Q: What does ML-r2SCAN+rVV10 give for CsO12Pb5Sc (space group #12)?
A: The estimated E_gap is 1.22 eV.

Task: estimate the ML-r2SCAN+rVV10 result for BiMnRu2 (space group #225).
Answer: estimated E_gap 0.00 eV